ML estimates for known or invented materials (not calculations):

Formula & Theory & Remark & Result \\
\hline
bilayer ThNBr & ML-r2SCAN+rVV10 & this method failed a lab check & work of separation 0.368 J/m² \\
amorphous Zr40La25Hf23Mg12 oxide & ML-r2SCAN with HSE06's shift & a learned potential made the glass; this method failed a lab check & estimated Tauc gap 5.30 eV \\